Estimates from a network trained on simulations for possibly hypothetical materials

compound	symmetry	case	method	constant-volume volumetric heat capacity ρc_v [MJ/(m³ K)]
rhombohedral Na2 Nb1 O6 Ta1	R-3, rhombohedral	T/K = 300	ML-r2SCAN meta-GGA	2.78
SrBaMg30O32	P4/mmm	at 300 K	ML-r2SCAN meta-GGA	3.14
Mn4Tl6Cr2O21	P3	at 300 K	ML-r2SCAN+U	2.65
triclinic Gd2Ge2O7 (gadolinium pyrogermanate)	P-1, triclinic	T/K = 300	ML-r2SCAN meta-GGA	2.38
monoclinic Bi2 La2 S3 Te3	P2_1/m, monoclinic	T/K = 300	ML-r2SCAN+rVV10	1.34
trigonal La6 S23 Ti1 Zr3	P31c, trigonal	T/K = 300	ML-r2SCAN+rVV10	1.60
rhombohedral AlTe (aluminum monotelluride)	R-3m, rhombohedral	T/K = 300	ML-r2SCAN+rVV10	1.23
monoclinic As2 Mg1 O10 Ta2	P2_1/c, monoclinic	T/K = 300	ML-r2SCAN+U	2.31
monoclinic Ba1 La2 Ni1 O5	C2, monoclinic	T/K = 300	ML-r2SCAN meta-GGA	2.33
NaSi2N3	Cmc21	at 300 K	ML-r2SCAN meta-GGA	2.40
monoclinic In1 Mn1 Se3 Zn1	Cm, monoclinic	T/K = 300	ML-r2SCAN meta-GGA	1.52
rhombohedral Hf2 Mg3 O18 Zn3 Zr4	R-3m, rhombohedral	T/K = 300	ML-r2SCAN meta-GGA	2.64
monoclinic Ga2 Ge1 K2 S6	P2/m, monoclinic	T/K = 300	ML-r2SCAN meta-GGA	1.44
tetragonal O5 Pr2 Se2 Ti2	I4/mmm, tetragonal	T/K = 300	ML-r2SCAN meta-GGA	2.11
monoclinic Mo2 Ni1 O7	P2_1/c, monoclinic	T/K = 300	ML-r2SCAN meta-GGA	2.18
monoclinic Ac3 Cr2 O30 Pd1 Si12	C2/c, monoclinic	T/K = 300	ML-r2SCAN+U	2.02
monoclinic F3 Ga2 O9 P3	Cc, monoclinic	T/K = 300	ML-r2SCAN meta-GGA	2.20
trigonal Cr1 Eu1 O6 Te1	P-31c, trigonal	T/K = 300	ML-r2SCAN meta-GGA	2.43
orthorhombic Bi1 Cs1 Te3 Zn1	Cmcm, orthorhombic	T/K = 300	ML-r2SCAN+rVV10	1.11
tetragonal F19 Ge3 Ho1 Se1 Ti3	P4/nmm, tetragonal	T/K = 300	ML-r2SCAN meta-GGA	2.29
orthorhombic Mn1 Mo1 O4 Pt1	Imma, orthorhombic	T/K = 300	ML-r2SCAN+U	2.58
Rb2RaBiBr5O	Pmm2	at 300 K	ML-r2SCAN+rVV10	1.19
monoclinic Ca1 O10 Sr1 Ti2 Zr2	P2_1/m, monoclinic	T/K = 300	ML-r2SCAN meta-GGA	2.53
triclinic Ag4 As1 O24 V3 W4	P-1, triclinic	T/K = 300	ML-r2SCAN meta-GGA	2.32